In place of calculations or measurements, all entries below give a machine-learned model's estimate of what the named method would yield. Some random noise has been added.

Evaluating the defect-pair binding energy (all species neutral, positive for attraction) for a single Mo interstitial next to Sb on the As sublattice in InGaAs2 with ML-predicted HSE06 gives 0.17 eV.
Turning to wurtzite BeO with the Fe-on-Be substitution sitting right next to Cd on the Be sublattice (remark: all defects neutral), the ML-predicted HSE06 defect-defect binding energy amounts to 0.8 eV.
Going by ML-predicted HSE06, the pair dissociation energy (energy needed to split the neutral pair into isolated neutral defects) for the Sr_Si substitutional defect next to N at a site normally held by C in 3C-SiC should be 2.8 eV.
As for Al2O3 (C2/m) containing interstitial Cl and the W_i defect as nearest neighbours, the binding energy (cost of moving the two defects far apart, all species neutral) with ML-predicted HSE06 comes out at about 5.08 eV.
ML-predicted HSE06 predicts the pairing energy (isolated neutral defects minus neutral pair, positive if bound) for the nearest-neighbour configuration of the H interstitial and C substituting for O in anatase TiO2 to be 2.7 eV.
Turning to the P-on-Zn substitution paired with Bi occupying one O site at nearest-neighbour distance in wurtzite ZnO (remark: all defects neutral), the ML-predicted HSE06 defect-defect binding energy amounts to about 1.7 eV.
Going by ML-predicted HSE06, the binding energy (cost of moving the two defects far apart, all species neutral) for the O_i defect with the Pt interstitial as its nearest neighbour in GaP (F-43m) should be about 2.1 eV.
In this work, the pair binding energy for a pair of adjacent defects in zinc-blende GaP comprising the Pt interstitial and a single Cu atom replacing Ga (remark: all defects neutral) at the ML-predicted HSE06 level is about 1.9 eV.
Q: What is the ML-predicted HSE06 binding energy (cost of moving the two defects far apart, all species neutral) for a pair of adjacent defects in wurtzite BeO comprising C occupying one O site and vanadium substituting for Be? A: 7.9 eV.
Using ML-predicted HSE06, we find that the pair stabilization energy (energy saved by combining two neutral defects into a neutral complex) for a complex of the F-on-C substitution and Ag substituting for Si at nearest-neighbour separation in 3C-SiC is about 3.9 eV.
We report the ML-predicted HSE06 pairing energy (isolated neutral defects minus neutral pair, positive if bound) for zircon, ZrSiO4 with one Cl atom in place of a host O atom sitting right next to one Ni atom in an interstitial position as 0.1 eV.
